{"compound": "SiO2–MgO–Y2O3–B2O3 glass (67.4 mol% SiO2, 27.4 mol% MgO, 2.6 mol% Y2O3, 2.6 mol% B2O3)", "method": "ML-r2SCAN+rVV10", "remark": "a learned potential made the glass", "formation energy [eV/atom]": -3.00}
{"compound": "amorphous Si49P40Zr11 oxide", "method": "ML-r2SCAN+rVV10", "remark": "a learned potential made the glass", "formation energy [eV/atom]": -2.77}